Ba$_2$Pd$_2$In [No. 15]; ML-r2SCAN meta-GGA; shear wave velocity 1.60 km/s
silicon(IV) selenide [No. 14], phosphorus atom occupying a silicon lattice site, growth conditions most conducive to defect formation; ML-r2SCAN+rVV10 with HSE06 band edges (remark: further charges may be stable); energy of formation for net charge -1 with the electron chemical potential at the VBM 2.77 eV
C24H18N4 [P-1]; ML-r2SCAN+rVV10; energy separation to the next conduction band 0.62 eV
Mg$_{14}$NiSi [No. 38]; ML-r2SCAN meta-GGA; density ρ 2.15 g/cm3
Na$_2$Mg$_3$F$_8$ [No. 12]; ML-r2SCAN+U shifted to the HSE06 gap; index of refraction at 589 nm 1.333
Al$_2$In$_2$S$_5$(100) [No. 52], from the bulk band edges; ML-HSE06 hybrid DFT; electron affinity χ 4.15 eV
ZrMn$_2$Ge$_4$O$_{12}$ [No. 5]; ML-r2SCAN+U; Debye temperature T$_D$ 476 K
Rb$_2$CaLa$_2$MgTe$_3$Se$_3$ [No. 63]; ML-r2SCAN+SOC; α (VB spin splitting) 0.0000 eV Å